Calculated results with some random noise added

We ran approximate HSE06 hybrid DFT on the Ta_{Zr}-N_{O} associate in baddeleyite (zirconium oxide) (remark: N_O–Ta_Zr(+6) may not be converged) and found that its pairing energy for N_{O}⁵⁺ + Ta_{Zr}⁺ → (N_{O}–Ta_{Zr})⁶⁺ (positive means attraction) is -1.44 eV.
We ran approximate HSE06 hybrid DFT on the Vac_{O}-Mg_{Hf} associate in monoclinic hafnium dioxide (remark: the host may rearrange around Mg_Hf–v_O(+2); the host may rearrange around Mg_Hf(+2)) and found that its pairing energy for Fermi level at the host's own trapped hole's level (positive means attraction) is 0.54 eV.
We ran approximate HSE06 hybrid DFT on C on Al's site next to C on O's site in α-Al2O3 [R-3c] (remark: the host may rearrange around C_Al–C_O(+4); a level of C_Al–C_O may be missing) and found that its pairing energy for C_{Al}⁺ + C_{O}³⁺ → (C_{Al}–C_{O})⁴⁺ (positive means attraction) is 3.06 eV.
When the P_{N}-O_{N} associate in wurtzite gallium(III) nitride is calculated with approximate HSE06 hybrid DFT, the pairing energy for neutral pair from neutral constituents (positive means attraction) is -0.58 eV.